To the reader: each result here is what a machine-learned model estimates the named functional would give, not a calculation or measurement. Some random noise has been added.

This section concerns an interstitial Nb atom next to the O_C substitutional defect in C, whose neutral-pair binding energy in ML-predicted HSE06 is about 7.30 eV.
We consider the nearest-neighbour pair of the Nb-on-W substitution and a single Co adatom in monolayer WS2, for which the ML-predicted HSE06 neutral-pair binding energy (positive when the pair is more stable than its separate neutral parts) is about 2.3 eV.
We report the ML-predicted HSE06 neutral-pair binding energy for Re at a site normally held by Be as a nearest neighbour of S occupying one O site in wurtzite BeO as 0.8 eV.
ML-predicted HSE06 puts the defect binding energy (pair and separate parts all uncharged, positive means bound) for the nearest-neighbour pair of F substituting for C and one Fe atom in an interstitial position in 3C-SiC at 3.5 eV.
The value we adopt for the ML-predicted HSE06 defect-pair binding energy of ZrSiO4 with the Nb-on-Si substitution sitting right next to the V_Zr defect (remark: all defects neutral) is 5.2 eV.
